Cu2AuBr4Cl4 (Pca2_1) by ML-r2SCAN+U+rVV10 shifted to the HSE06 gap → long-wavelength refractive-index anisotropy 0.53
Ca2NbO5 (I4/m) by ML-r2SCAN shifted to the HSE06 gap → long-wavelength refractive-index anisotropy 0.170
NaAgH2C7O6 (P2) by ML-r2SCAN+rVV10 shifted to the HSE06 gap → long-wavelength refractive-index anisotropy 0.35
SrThTl3IrCl12 (P312) by ML-r2SCAN shifted to the HSE06 gap + SOC → long-wavelength refractive-index anisotropy 0.0130
BiOF (P4/nmm) by ML-r2SCAN+rVV10 shifted to the HSE06 gap → long-wavelength refractive-index anisotropy 0.094
Sr2ScBiTe5 (P1) by ML-r2SCAN+rVV10 shifted to the HSE06 gap → long-wavelength refractive-index anisotropy 0.221
Tl2ReBr5Cl (I4mm) by ML-r2SCAN+rVV10 shifted to the HSE06 gap → long-wavelength refractive-index anisotropy 0.030
Cs2CaCdN2 (Ibam) by ML-r2SCAN+rVV10 shifted to the HSE06 gap → long-wavelength refractive-index anisotropy 0.158